Calculated results with some random noise added

With approximate HSE, we obtain for La on Zr's site next to Nb on Zr's site in monoclinic ZrO2 [P21/c] a (-/0) CTL below the CBM of 0.87 eV.

Calculations on Mg on Hf's site next to Sr on Hf's site in monoclinic HfO2 [P21/c] with approximate HSE (remark: the host may rearrange around Mg_Hf–Sr_Hf(-2); Mg_Hf–Sr_Hf(-4) may not be converged) yield a (4-/2-) CTL below the CBM of 3.3 eV.

With approximate HSE, we obtain for Cl on S's site next to a vacancy of Mo in 2H-MoS2 [P63/mmc] a (2-/-) CTL below the CBM of 0.47 eV.

With approximate HSE, we obtain for a pair made of antisite P on the In sublattice and a substitutional Mg impurity at the In site in zinc-blende indium phosphide [F-43m, No. 216] a (-/0) CTL below the CBM of 0.07 eV.

With approximate HSE, we obtain for a pair made of a substitutional Mg impurity at the Si site and a substitutional As impurity at the Si site in alpha-quartz silica [P3_221, No. 154] (remark: the host may rearrange around As_Si–Mg_Si(+1)) a (0/+) CTL below the CBM of 6.18 eV.

Calculations on a pair made of an O vacancy and a substitutional N impurity at the O site in tetragonal germanium dioxide with approximate HSE (remark: N_O–v_O(+4) may not be converged) yield a (2+/4+) CTL below the CBM of 3.89 eV.

With approximate HSE, we obtain for a pair made of H in an interstitial position and a substitutional Zr impurity at the Al site in wurtzite aluminum nitride [P6_3mc, No. 186] a (0/2+) CTL below the CBM of 3.04 eV.

Calculations on As on N's site next to P on N's site in wurtzite GaN [P63mc] with approximate HSE yield a (+/2+) CTL below the CBM of 2.48 eV.

Calculations on Ta on Hf's site next to interstitial H in HfZrO4 [Pc] (an ordered alloy) with approximate HSE yield a (0/2+) CTL below the CBM of 1.76 eV.

Calculations on a Sc vacancy in C-type scandium oxide with approximate HSE yield a (3-/0) CTL below the CBM of 3.56 eV.

With approximate HSE, we obtain for Ca on Al's site next to N on O's site in α-Al2O3 [R-3c] a (2-/-) CTL below the CBM of 3.08 eV.

With approximate HSE, we obtain for C on Ge's site next to a vacancy of Ge in diamond-cubic Ge [Fd-3m] a (-/0) CTL below the CBM of -0.04 eV.

Calculations on a pair made of N in an interstitial position and a substitutional P impurity at the Si site in 4H-silicon carbide [P6_3mc, No. 186] with approximate HSE yield a (+/2+) CTL below the CBM of 2.76 eV.

With approximate HSE, we obtain for a pair made of a Ga vacancy and a substitutional Li impurity at the Zn site in IGZO [P2/m, No. 10] (chemically ordered alloy) (remark: the host may rearrange around Li_Zn–v_Ga(+1); Li_Zn–v_Ga(0) can rearrange into a lower defect; Li_Zn–v_Ga can rearrange into a lower defect) a (0/+) CTL below the CBM of 1.87 eV.